formula  space group  case  method  remark  result
amorphous 35.1La<sub>2</sub>O<sub>3</sub>–36.5ZrO<sub>2</sub>–28.4CaO (mol%)  -  -  ML-r2SCAN+rVV10  a learned potential made the glass  formation energy -3.61 eV/atom
Cs<sub>6</sub>Mg<sub>3</sub>Si<sub>2</sub>Ge<sub>12</sub>  #44  -  ML-r²SCAN  -  hole mass 1.58 m_e
In<sub>3</sub>CaAu  #221  -  ML-r²SCAN  -  shear modulus 19.3 GPa
WSeO  P-6m2  -  ML-r2SCAN and r2SCAN+rVV10  -  static dielectric constant 12.6
Zr25Cu27Sn26  R3  -  ML-r²SCAN  -  estimated band gap 0.00 eV
Sm<sub>2</sub>O<sub>2</sub>(SiO<sub>3</sub>)  #63  (100) surface plane  ML-r²SCAN  -  surface energy 1.00 J/m2
Ba<sub>2</sub>Pt<sub>2</sub>In<sub>3</sub>Ag  #8  -  ML-r²SCAN  -  bulk modulus 51.7 GPa
C<sub>12</sub>H<sub>30</sub>N<sub>8</sub>O<sub>6</sub>Pt  #2  -  ML-r2SCAN+rVV10  -  formation energy -0.35 eV/atom